Machine-learning estimates, not calculations

Within ML-estimated DFT-HSE06, the Mn_i-Ta_Hf associate in monoclinic hafnium dioxide is found to have a binding energy (neutral defects, > 0 is attractive) of 0.77 eV.